Rough figures, taken from calculations and perturbed at random

S on O's site in bixbyite In2O3 (Ia-3) was studied in approximate DFT-HSE06 (remark: the host may rearrange around S_O(+6); S_O(+6) may not be converged; the host may rearrange around S_O(+4); S_O(+4) may not be converged), where its charge-state transition level (6+/4+) referenced to the VBM equals 0.66 eV.
The (Hf<sub>In</sub>–Li<sub>Zn</sub>) defect complex in monoclinic ZnGaInO<sub>4</sub> (No. 10) (ordered alloy) was studied in approximate DFT-HSE06, where its charge-state transition level (2+/+) referenced to the VBM equals -0.31 eV.
The (C<sub>i</sub>–C<sub>i</sub>) defect complex in 4H-SiC (No. 186) was studied in approximate DFT-HSE06, where its charge-state transition level (+/0) referenced to the VBM equals 0.41 eV.
The (V<sub>O</sub>–H<sub>i</sub>) defect complex in wurtzite BeO was studied in approximate DFT-HSE06 (remark: the atom fills the vacancy), where its charge-state transition level (+/−) referenced to the VBM equals 7.38 eV.
Within approximate DFT-HSE06, the (C<sub>N</sub>–H<sub>i</sub>) defect complex in h-BN (remark: C_N–H_i(-2) is lower with its parts further apart) is found to have a charge-state transition level (0/2−) referenced to the VBM of 5.14 eV.
Within approximate DFT-HSE06, a vacancy of La next to a vacancy of O in hexagonal La2O3 (P-3m1) (remark: v_La–v_O(-5) may not be converged) is found to have a charge-state transition level (3−/5−) referenced to the VBM of 4.82 eV.
The (Ti<sub>Hf</sub>–V<sub>O</sub>) defect complex in zircon-type HfSiO<sub>4</sub> was studied in approximate DFT-HSE06, where its charge-state transition level (−/2−) referenced to the VBM equals 5.45 eV.
The (Ga<sub>As</sub>–Se<sub>As</sub>) defect complex in zinc-blende GaAs was studied in approximate DFT-HSE06, where its charge-state transition level (+/0) referenced to the VBM equals 0.47 eV.
The (F<sub>O</sub>–H<sub>i</sub>) defect complex in α-Al<sub>2</sub>O<sub>3</sub> was studied in approximate DFT-HSE06, where its charge-state transition level (2+/0) referenced to the VBM equals 5.57 eV.
Within approximate DFT-HSE06, the (B<sub>C</sub>–B<sub>C</sub>) defect complex in cubic diamond (C) is found to have a charge-state transition level (0/−) referenced to the VBM of 1.39 eV.
The (Cl<sub>O</sub>–Ga<sub>Zr</sub>) defect complex in m-ZrO<sub>2</sub> was studied in approximate DFT-HSE06, where its charge-state transition level (0/2−) referenced to the VBM equals 4.77 eV.
Within approximate DFT-HSE06, the (Sc<sub>Hf</sub>–Li<sub>i</sub>) defect complex in monoclinic HfO<sub>2</sub> (remark: some electrons of Sc_Hf–Li_i(-1) may be the host's own) is found to have a charge-state transition level (0/−) referenced to the VBM of 5.57 eV.
Within approximate DFT-HSE06, the (Li<sub>Zn</sub>–N<sub>O</sub>) defect complex in wurtzite ZnO (remark: at or just beyond a band edge in HSE06) is found to have a charge-state transition level (−/2−) referenced to the VBM of 2.69 eV.
Within approximate DFT-HSE06, Ag on Cd's site next to Na on Cd's site in zinc-blende CdTe (F-43m) is found to have a charge-state transition level (0/2−) referenced to the VBM of 0.64 eV.
The (F<sub>O</sub>–La<sub>Zr</sub>) defect complex in zircon (ZrSiO<sub>4</sub>) was studied in approximate DFT-HSE06, where its charge-state transition level (+/0) referenced to the VBM equals -0.02 eV.
Within approximate DFT-HSE06, the (S<sub>N</sub>–V<sub>N</sub>) defect complex in wurtzite GaN is found to have a charge-state transition level (2+/+) referenced to the VBM of 2.64 eV.